Throughout this document, values are a machine-learned model's estimates of what the named functional would produce, not calculations or measurements. Some random noise has been added.

Property: relaxed adhesion energy (work per area to split the interface, minimized over which surface keeps the impurity); system: rutile-type TiO2(101) coated with Ir(111), with O at a coverage of 0.20 ML at the boundary (remark: this method failed a lab check: a work of adhesion's change between two substrates); ML-predicted r2SCAN+rVV10 value: 1.1 J/m².
The relaxed film-substrate work of separation obtained with ML-predicted r2SCAN for Rh(111) deposited over H at a coverage of 0.15 ML on MgO(110) (rock salt structure) (remark: not checked against measurements) is 1.8 J/m².
Density functional theory with ML-predicted r2SCAN+rVV10 puts the relaxed work of adhesion for the CuZn(110)/ζ-Fe2N-type Mo2C(111) junction incorporating 4.8 atoms of S per square nanometre (remark: this method has passed no lab check, and failed one on pairs that react) at 1.6 J/m².
Density functional theory with ML-predicted r2SCAN+rVV10 puts the film-substrate work of separation (including relaxation, with the impurity remaining on the surface where it is more stable) for the In(101)/HfSiO4(101) (zircon structure) junction incorporating Cl at a coverage of 1.05 ML (remark: this method failed a lab check: a work of adhesion's change between two substrates) at 0.55 J/m².
For reference, the ML-predicted r2SCAN+rVV10 work of separation after relaxation for the Cr(110)/SiO2(111) (α-cristobalite structure) junction incorporating a sheet density of 5.7e14 H atoms per cm² (remark: this method failed a lab check: a work of adhesion's change between two substrates) is about 0.9 J/m2.
Within the ML-predicted r2SCAN approximation, the separation energy per unit area (after relaxation, impurity kept on the side that minimizes the energy) for the interface between Ir(111) and rutile-type RuO2(110) containing 11.5 atoms of S per square nanometre (remark: not checked against measurements) takes the value 0.2 J/m².
Going by ML-predicted r2SCAN, the work of separation (relaxed separated slabs minus the joined interface, per unit area, with the impurity on its preferred side) for an interface holding Cl impurities at 1.4e15 cm⁻² between Cu(001) and Pd2Si(11-21) (Fe2P structure) (remark: not checked against measurements) should be 1.6 J/m².
Within ML-predicted r2SCAN, the work of adhesion (energy per area to part the interface into relaxed surfaces, leaving the impurity where the energy is lower) for the Mo(110)/TaN-ended ε-Fe2N-type Ta2N(11-21) boundary decorated with an amount of Cl equivalent to 0.12 ML (remark: not checked against measurements) comes to 2.2 J/m2.
Note that the ML-predicted r2SCAN film-substrate work of separation (including relaxation, with the impurity remaining on the surface where it is more stable) for a film of Sb(0001) on Ta2Si(101) (CuAl2 structure) with 3.1 atoms of O per square nanometre at the interface (remark: not checked against measurements) is 0.8 J/m2.
ML-predicted r2SCAN+rVV10 predicts the relaxed separation work for the Al(001)/rock salt-type MgO(001) stack with 1/3 ML of N between the layers (remark: this method failed a lab check: a work of adhesion's change between two substrates) to be 0.9 J/m2.
Density functional theory with ML-predicted r2SCAN+rVV10 puts the interfacial work of separation (both surfaces relaxed, impurity retained by the one that binds it more strongly) for In(101)/ζ-Fe2N-type Mo2C(111) with 1.10 ML of H between film and substrate (remark: this method has passed no lab check, and failed one on pairs that react) at about 1.2 J/m².
For Si3N4(0001) (β-silicon nitride structure) coated with Ni(111), with F at 12.0 atoms per nm² at the boundary (remark: this method failed its lab check), the relaxed work of separation (cost per unit area of detaching the film, with the impurity on the more favourable face) expected from ML-predicted r2SCAN+rVV10 is 1.6 J/m2.
The relaxed work of separation obtained with ML-predicted r2SCAN for CuPd(110) on MgF2(101) (rutile structure) with 0.81 ML of Zr trapped beneath the film (remark: not checked against measurements) is 1.06 J/m2.
